ML-r2SCAN meta-GGA gives K2Bi(CO3)(PO4) (P21/m) an electron effective mass m* of 1.40 m_e.

ML-r2SCAN meta-GGA gives monoclinic Sm9Ge6Br5Cl10O18 (C2/m) an electron effective mass m* of 0.72 m_e.

ML-r2SCAN meta-GGA gives rhombohedral barium hafnium tungsten nitride (Ba3Hf3WN8) (R-3m) an electron effective mass m* of 0.36 m_e.

ML-r2SCAN+rVV10 predicts that triclinic C14H24Cu2O18 (P-1) has an electron effective mass m* of 16.2 m_e.

ML-r2SCAN+rVV10 gives monoclinic Ba3Sr3As2NF3 (C2/m) an electron effective mass m* of 0.50 m_e.

ML-r2SCAN+U predicts that monoclinic lanthanum yttrium chromium oxide (LaY3Cr4O12) (Pm) has an electron effective mass m* of 2.13 m_e.

ML-r2SCAN meta-GGA predicts that monoclinic Cs3K2Rb3Hf4O12 (P2_1) has an electron effective mass m* of 0.52 m_e.

ML-r2SCAN+rVV10 predicts that triclinic Na4Ge2Se5 (P-1) has an electron effective mass m* of 0.68 m_e.

ML-r2SCAN+rVV10 gives monoclinic Ra3Si2Bi4 (C2/c) an electron effective mass m* of 0.42 m_e.

ML-r2SCAN meta-GGA predicts that triclinic CuMn2(PO4)3 (P-1) has an electron effective mass m* of 3.5 m_e.

ML-r2SCAN meta-GGA predicts that rhombohedral Li3Y3Te4S2 (R3) has an electron effective mass m* of 0.66 m_e.

ML-r2SCAN+rVV10 predicts that orthorhombic potassium strontium chloride (K2SrCl4) (Pbam) has an electron effective mass m* of 0.48 m_e.